According to ML-r2SCAN+rVV10, amorphous H33Al36N20O11 at 2.298 g/cm³ (remark: a learned potential made the glass) has a formation energy of -1.4 eV/atom.
According to ML-r2SCAN+rVV10, triclinic As3Na3Sc4Se6Y2 (P-1) has a shear modulus of 38 GPa.
At the ML-r2SCAN+rVV10 level, the lead(II) oxide (001)–molybdenum (110) interface (remark: this method failed a lab check) shows a work of separation of 1.0 J/m².
At the ML-DFT-r2SCAN level, V_Sn⁰ in tetragonal Mn2Sn3 (I-42m) (in the tin-rich limit) shows a defect formation energy of 0.8 eV.
At the ML-r2SCAN on a learned potential's paths level, migration of the Mn vacancy in tetragonal HoMn12 (I-4m2) (path: the easiest) shows a migration barrier of 0.8 eV.
According to ML-r2SCAN with HSE06 band edges, niobium digermanide/β-Ga2O3 (001) (remark: this method failed a lab check) has an electron barrier of 0.6 eV.
At the ML-r2SCAN+rVV10 with HSE06 band edges level, monolayer GeSe on Zr(0001) (remark: this method failed a lab check) shows an electron barrier of 1.1 eV.
At the ML-DFT-r2SCAN level, orthorhombic Ag4S3Te (Pmn21) shows a predicted band gap of 0.0 eV.
According to ML-DFT-r2SCAN, cubic O5Si2Tl2 (Fm-3m) (remark: without LO-TO splitting) has a top optical phonon of 1140 cm⁻¹.
At the ML-DFT-HSE06 level, monoclinic DyO11Ra2Ta3 (P21/c) (remark: 4f levels left out) shows a predicted band gap of 4.8 eV.
At the ML-DFT-HSE06 level, cubic Na3NbSe4 (P-43m) shows an electronic permittivity of 3.4.
At the ML-DFT-r2SCAN level, monoclinic Hf2N6NiZr3 (C2/m) shows a bulk modulus of 242 GPa.
According to ML-r2SCAN+rVV10 with HSE06 band edges, cubic lanthanum aluminate (110)/cubic ScNiBi (110) has a valence offset (film less substrate) of -4.2 eV.
According to ML-DFT-r2SCAN, orthorhombic Mg3PtSr4 (Pmm2) has a plasma frequency of 3.3 eV.
At the ML-HSE06 with spin–orbit coupling level, the junction between GaAs0.5Sb0.5 and In0.375Al0.625As0.4375Sb0.5625, (001) orientation, at the in-plane lattice constant of AlAs (remark: this method failed a lab check) shows an electron barrier from the first layer into the second of -0.1 eV.
According to ML-r2SCAN+rVV10, monoclinic AgBi2BrSe3 (P21/m) has an energy of formation of -0.5 eV per atom.
According to ML-r2SCAN+rVV10, the (20-21) surface of ZnI2 (P-3m1) has a surface energy of 0.2 J/m².
At the ML-r2SCAN+rVV10 with HSE06 band edges level, cubic yttrium dititanate (100)/tetragonal Ba2OTe (001) shows a valence offset (film less substrate) of -2.4 eV.
At the ML-DFT-r2SCAN level, the orthorhombic CrN4Sr3(210) surface (Pnma) shows an ionization potential of 2.8 eV.
At the ML-G0W0 with spin-orbit coupling level, monoclinic C9H9BrO3 (P21) shows a predicted band gap of 5.7 eV.
According to ML-r2SCAN with HSE06 band edges, W on Nb's site in Cu3NbS4 (P-43m) (remark: further charges may be stable) has a transition level above valence band (0/-1) of 2.6 eV.
At the ML-r2SCAN on a learned potential's paths level, interstitial Zn (Zn_i) diffusion in monoclinic Pt8WZn2 (C2/m) (path: the easiest) shows a migration barrier of 0.6 eV.
According to ML-HSE06 with spin–orbit coupling, the junction between Mg0.3125Cd0.125Zn0.5625O and Al0.875Ga0.125N, (10−10) orientation, at the in-plane lattice constant of GaN (remark: this method failed a lab check) has an electron barrier from the first layer into the second of 1.3 eV.
According to ML-DFT-r2SCAN, the (10-10) surface of LiMnTiO4 (P3121) has a surface energy of 1.0 J/m².